Estimates, from a fitted model

Columns: ML-estimated band gap energy [electron volts]; ML-estimated energy of formation [eV/atom]
Li$_3$Nd$_3$CBrF$_{15}$ = 6.84, -3.49
ZnTe$_{0.67}$S$_{0.33}$ = 2.35, -0.73
ZnBPO = 2.55, -1.29
BiPbO2F [Cmcm] = 2.74, -1.59
Cd$_{0.5}$Cu$_{0.5}$H$_2$O$_2$ = 3.12, -1.06
strontium calcium arsenide (SrCa$_2$As$_2$) = 1.88, -1.33
intermetallic Rb$_{0.95}$K$_{0.05}$MnBi = 0.36, -0.32
MgFeO3 = 1.22, -2.14
Zn2FeTe3 [Cmc21] = 1.38, -0.40
CsPrCdS3 = 3.08, -1.66
F$_5$As$_3$ = 4.33, -1.71
GaSb$_{0.9}$Fe$_{0.1}$ = 0.64, -0.20
Sr2Co0.75Fe0.25WO6 = 2.09, -2.63
Y$_6$HfZrSe$_3$O$_{10}$ = 2.45, -3.51
HfN$_{0.98}$C$_{0.02}$Cl$_{0.7}$ = 3.12, -2.04
SrNd$_2$Ga$_2$GeS$_9$ = 2.83, -1.56